Estimated by a model fitted to DFT

Pm-3m YPt₃ (111)/Im-3m V (110)
functional: ML-r2SCAN+rVV10
ideal work of separation (W_sep): 4.78 J m-2

I41md TaAs(101) on P-3m1 PtSe2(0001)
functional: ML-r2SCAN+rVV10
ideal work of separation (W_sep): 1.03 J m-2

Cmcm TaB (111)/Fd-3m LaRh₂ (100)
functional: ML-r2SCAN+rVV10
ideal work of separation (W_sep): 3.84 J m-2

V (110) coating on Ta₂Si (112) (CuAl2 structure)
functional: ML-r2SCAN+rVV10
remark: this method has passed no lab check, and failed one on pairs that react
separation work: 4.7 J m-2

P6/mmm YSi₂ (10-10)/Pnma IrSi (101)
functional: ML-r2SCAN+rVV10
ideal work of separation (W_sep): 2.62 J m-2

P-3m1 Ta2C(0001) on Pna21 ZnSiN2(010)
functional: ML-r2SCAN+rVV10
remark: this method failed a lab check: work of separation
ideal work of separation (W_sep): 3.41 J m-2

Fd-3m Pd₁₃Te₃ (100)/Pm-3m YPd₃ (100)
functional: ML-r2SCAN+rVV10
ideal work of separation (W_sep): 3.26 J m-2

P4₂/mnm ZnF₂ (100)/P-4m2 InGaP₂ (100) [zincblende (110)]
functional: ML-r2SCAN+rVV10
ideal work of separation (W_sep): 1.01 J m-2

Fm-3m Co2FeAl(110) on Pm-3m Ni3Ge(110)
functional: ML-r2SCAN+rVV10
ideal work of separation (W_sep): 4.26 J m-2

Pm-3m Ni₃Ge (111)/P6₃/mmc V₂GaC (0001)
functional: ML-r2SCAN+rVV10
ideal work of separation (W_sep): 5.21 J m-2

Pm-3m FeNi3(110) on R-3 ZnSnF6(01-12)
functional: ML-r2SCAN+rVV10
remark: this method failed a lab check: work of separation
ideal work of separation (W_sep): 0.84 J m-2

Fm-3m La(100) on P4/nmm WO3(001)
functional: ML-r2SCAN+rVV10
remark: this method failed a lab check: work of separation
ideal work of separation (W_sep): 4.19 J m-2

I4/mmm TiAl₃ (101)/P6₃mc ZnS (10-10)
functional: ML-r2SCAN+rVV10
remark: this method failed a lab check: work of separation
ideal work of separation (W_sep): 1.58 J m-2

Fd-3m LaPt₂ (110)/Ia-3 Pr₂O₃ (110)
functional: ML-r2SCAN+rVV10
remark: this method failed a lab check: work of separation
ideal work of separation (W_sep): 1.75 J m-2

Pm-3m ThTe (110)/Pm-3m NbRh₃ (111)
functional: ML-r2SCAN+rVV10
ideal work of separation (W_sep): 3.13 J m-2

P6/mmm YB₂ (11-20)/P4/mmm Ba₂Nb₅O₉ (001)
functional: ML-r2SCAN+rVV10
ideal work of separation (W_sep): 1.84 J m-2